# A fitted model's guesses for possibly hypothetical materials (not calculations)

compound & symmetry & functional & interband ε2 (1.5 eV) \\
\hline
Sc6AsV3Te2 & Im-3 & ML-r2SCAN & 18.8 \\